Compound  Symmetry  Method  Valence-band spin splitting [meV]
C12H28SrN  I-4  ML-r2SCAN with spin–orbit coupling  0.05
Lu3AlS6 (lutetium aluminum sulfide)  R-3  ML-r2SCAN with spin–orbit coupling  0.00
K16Na7LiAl8H48  P1  ML-r2SCAN with spin–orbit coupling  0.01
Sc15Al2In3As8N12  P41  ML-r2SCAN with spin–orbit coupling  0.02
SrAsCuS3  Cmcm  ML-r2SCAN with spin–orbit coupling  0.00
C24H10Zn2F4O10P2  P-1  ML-r2SCAN with spin–orbit coupling  0.00
BiS2Cl2  C2/m  ML-r2SCAN with spin–orbit coupling  0.00
LiHfI4Cl  Cmmm  ML-r2SCAN with spin–orbit coupling  0.00
GaWO4Cl  P-1  ML-r2SCAN with spin–orbit coupling  0.00
PdAu2SnCS3  P1  ML-r2SCAN with spin–orbit coupling  33.14
Ba2HfMg2Zr2TiO12  I222  ML-r2SCAN with spin–orbit coupling  0.11
Ca3WN4 (calcium tungsten nitride)  Pnma  ML-r2SCAN with spin–orbit coupling  0.00
KInP (potassium indium phosphide)  C2/m  ML-r2SCAN with spin–orbit coupling  0.00
Cs3K2TlBr6 (cesium potassium thallium bromide)  C2/m  ML-r2SCAN with spin–orbit coupling  0.00
ScTiAgW2O10  P-1  ML-r2SCAN with spin–orbit coupling  0.00
Ti3Sb2(PO4)6  R3  ML-r2SCAN with spin–orbit coupling  0.07
N21H15FO2Rh  P21  ML-r2SCAN with spin–orbit coupling  1.29
La2MoO4(PoO3)2  C2/c  ML-r2SCAN with spin–orbit coupling  0.00
NaBaIn2(PO4)3  C2/c  ML-r2SCAN with spin–orbit coupling  0.00
Tl2ThS3  C2/m  ML-r2SCAN with spin–orbit coupling  0.00
CsNa2Ag3Sb2 (cesium sodium silver antimonide)  R-3m  ML-r2SCAN with spin–orbit coupling  0.00
Ga2H4Se  R-3m  ML-r2SCAN with spin–orbit coupling  0.00
Cs2PtSb2 (cesium platinum antimonide)  Cmcm  ML-r2SCAN with spin–orbit coupling  0.00
AcSBr  P21/c  ML-r2SCAN with spin–orbit coupling  0.00